Surrogate-model predictions

4H-SiC (P63mc), Ti on Si's site next to vanadium (V, which isn't a vacancy) on Si's site by surrogate HSE06 → binding energy (positive if they attract) (Fermi level at the valence band's top) 0.19 eV
zirconia (P21/c, No. 14), diffusion of Zr-site Ba via Zr vacancies, monoclinic, 6- charge state by ML-HSE06 → migration barrier 2.86 eV
bromellite (beryllium oxide), Ge_Be-Si_Be associate by surrogate HSE06 → binding energy (positive if they attract) (Ge_Be(-2) + Si_Be(0) → Ge_Be–Si_Be(-2)) 1.63 eV
Si2N2O (Cmc21), P on N's site next to interstitial Cu by ML-estimated HSE06 → binding energy (positive if they attract) (P_N(0) + Cu_i(+1) → P_N–Cu_i(+1)) 0.53 eV
wurtzite aluminum nitride (P63mc, No. 186), Sc_Al-Fe_i associate by ML-HSE06 (remark: shallow levels aren't counted) → transition level above valence band (+1/0) 3.28 eV
germanium dioxide (P3121, No. 152), C diffusing interstitially, α-quartz, 2- charge state by ML-r2SCAN → migration barrier 1.77 eV
monoclinic hafnium oxide (P21/c, No. 14), C_Hf-H_i associate by ML-HSE06 → binding energy (positive if they attract) (C_Hf(-2) + H_i(-1) → C_Hf–H_i(-3)) 1.91 eV
wurtzite gallium nitride, F_N-Li_i associate by ML-predicted HSE06 → binding energy (positive if they attract) (Fermi level at mid-gap) -1.01 eV
zircon (ZrSiO4), B_Si-N_O associate by ML-HSE06 (remark: shallow levels aren't counted) → transition level below conduction band (+2/+1) 4.6 eV
β-Ga2O3 (C2/m), interstitial Li next to interstitial O by ML-estimated HSE06 → binding energy (positive if they attract) (Li_i(+1) + O_i(0) → Li_i–O_i(+1)) 0.31 eV
rock-salt magnesium oxide, Ca_Mg-P_Mg associate by ML-predicted HSE06 → binding energy (positive if they attract) (Ca_Mg(0) + P_Mg(+1) → Ca_Mg–P_Mg(+1)) 0.28 eV
cubic yttrium oxide (Ia-3, No. 206), Cl_O-P_Y associate by estimated HSE06 → binding energy (positive if they attract) (Cl_O(+1) + P_Y(0) → Cl_O–P_Y(+1)) 1.22 eV
titanium dioxide (I41/amd, No. 141), In diffusing interstitially, anatase, 1+ charge state by surrogate r2SCAN → migration barrier 0.89 eV
c-silicon, Ga_Si-Se_Si associate by ML-predicted HSE06 → binding energy (positive if they attract) (Ga_Si(-1) + Se_Si(+1) → Ga_Si–Se_Si(0)) 0.99 eV
HZO (Pc, No. 7), In_Zr-Re_Zr associate, alloy with ordered site occupancy by ML-HSE06 (remark: shallow levels aren't counted) → transition level above valence band (+2/+1) 2.62 eV
carbon (Fd-3m, No. 227), Bi_C-O_C associate by ML-HSE06 (remark: shallow levels aren't counted) → transition level above valence band (0/-1) 3.47 eV
boron nitride (F-43m, No. 216), Re diffusing interstitially, zinc-blende, 1+ charge state by estimated r2SCAN → migration barrier 2.13 eV
zinc-blende GaAs (F-43m), Ge on Ga's site next to a vacancy of As by surrogate HSE06 → binding energy (positive if they attract) (Ge_Ga(+1) + v_As(-1) → Ge_Ga–v_As(0)) 0.74 eV
BAs (F-43m), Mo migration by the interstitial mechanism, zinc-blende, charge +1 by ML-estimated HSE06 → migration barrier 2.73 eV
AlAs (F-43m), B migration by the interstitial mechanism, zinc-blende, charge 0 by estimated r2SCAN → migration barrier 0.77 eV
fluorite ceria, C_O-Si_Ce associate by ML-estimated HSE06 → binding energy (positive if they attract) (C_O(+4) + Si_Ce(0) → C_O–Si_Ce(+4)) 2.48 eV
α-alumina, Fe_Al-La_Al associate by ML-predicted HSE06 → binding energy (positive if they attract) (Fermi level at the valence band's top) -0.5 eV
alpha-quartz silica (P3221, No. 154), Ga_Si-P_O associate by estimated HSE06 → binding energy (positive if they attract) (Fermi level at mid-gap) 1.08 eV
rhombohedral lanthanum aluminate, Ni_La-Sc_Al associate by surrogate HSE06 → binding energy (positive if they attract) (Ni_La(-3) + Sc_Al(0) → Ni_La–Sc_Al(-3)) 0.37 eV
sphalerite (zinc sulfide), Be_Zn-Fe_Zn associate by ML-predicted HSE06 (remark: shallow levels aren't counted) → transition level below conduction band (0/-1) 0.08 eV
zircon-type hafnium silicate, Lu_Hf-S_O associate by ML-estimated HSE06 → binding energy (positive if they attract) (Lu_Hf(-1) + S_O(+4) → Lu_Hf–S_O(+3)) 1.86 eV
2H-tungsten diselenide, Cl_Se-Sr_W associate by surrogate HSE06 → binding energy (positive if they attract) (Cl_Se(+1) + Sr_W(-3) → Cl_Se–Sr_W(-2)) 2.01 eV
diamond-cubic germanium (Fd-3m, No. 227), vanadium on a lattice site complexed with a H interstitial defect by ML-estimated HSE06 → binding energy (positive if they attract) (Fermi level at the conduction band's bottom) 0.59 eV
Si3N4 (P63/m), Cr migration by the interstitial mechanism, β-phase, charge 0 by estimated HSE06 → migration barrier 0.35 eV
hexagonal lanthanum oxide (P-3m1, No. 164), Si_La-Te_O associate by surrogate HSE06 (remark: shallow levels aren't counted) → transition level above valence band (+7/+5) 0.72 eV
gallium phosphide (F-43m, No. 216), diffusion of Ga-site Ca via Ga vacancies, zinc-blende, 4- charge state by estimated HSE06 → migration barrier 2.26 eV
2H-molybdenum disulfide (P63/mmc, No. 194), F_S-Re_Mo associate by ML-estimated HSE06 (remark: shallow levels aren't counted) → transition level above valence band (0/-1) 1.39 eV